Estimates, from a fitted model

# ML-estimated index n; ML-estimated formation enthalpy [eV per atom]; ML-estimated bandgap [electron volts]; ML-estimated Debye characteristic temperature [K]
Eu2SnO4 is 2.18 -2.84 1.97 368
N₂H₈PtCl₄ is 1.77 -0.60 2.62 235
Yb4Ge2S3O7 is 2.18 -2.69 2.89 361
Ag0.05Li0.95Cl is 1.63 -2.03 7.06 379
INO₄ is 1.89 -0.24 3.43 205
MgBr₂H₁₂Se₆ is 1.90 -0.34 3.37 169
Na₂LiSiAuF₁₀ is 1.40 -2.70 3.77 294
FeH₂MoO₅ is 1.91 -1.56 2.30 337
ErCN₂F is 1.98 -1.77 4.05 381
rhombohedral SiPbF₆ (R-3, No. 148) is 1.58 -3.02 6.90 280
Rh₃BiSe₆ is 4.56 -0.44 0.35 243
MnGe₉O₂₀ is 1.86 -1.92 3.72 488
Ca₂Rb₂Se₃O₁₂ is 1.58 -1.79 4.78 289
GeSO is 1.98 -1.16 3.98 300
Mg10P6SO24 is 1.60 -2.96 6.66 614
Ba₀.₃Ca₀.₇ClF is 1.65 -3.58 7.88 323
hexagonal GaRbSiO₄ (P6₃, No. 173) is 1.59 -2.71 6.25 375
HfSe₂O₈ is 1.81 -1.56 4.72 343
NaGe₃BTe₈ is 3.44 -0.19 0.93 148
Zn₇MnGeO₁₁ is 2.01 -1.84 2.81 441
Cs₃H₂₄RuBr₆O₁₂ is 1.60 -1.08 2.44 200
EuCsS₂O₈ is 1.65 -2.26 2.91 274
thallous arsenate is 2.08 -1.15 2.97 137
CeMg3P3 is 3.26 -1.06 0.89 388